Neural-network predictions for real and hypothetical materials (not first-principles results):

1. BiK3O3 (space group #217): ML-DFT-r2SCAN ε∞ 3.0
2. a-Ti0.48Zr0.39Nb0.13O2.065: ML-DFT-r2SCAN (remark: a learned potential made the glass) static dielectric constant 27
3. KO4SeTl (space group #63): ML-DFT-r2SCAN CBM effective mass 0.8 mₑ
4. cubic SrTiO3 (100) deposited on orthorhombic SrBi2Ta2O9 (100): ML-r2SCAN+rVV10 with HSE06 band edges valence band offset ΔEv (positive if lower in SrBi2Ta2O9) 0.2 eV